Estimates from a network trained on simulations for materials that may not exist (not first-principles results):

ML-HSE06 run on Ga4SiO8 (No. 12), P substituting for Si (PSi) (remark: further charges may be stable) finished: transition level above valence band (+1/0) = 4.14 eV
ML-r2SCAN with HSE06 band edges run on AgSc5S8 (No. 216), interstitial Ag (Ag_{i}) (remark: further charges may be stable) finished: transition level above valence band (+1/0) = 2.34 eV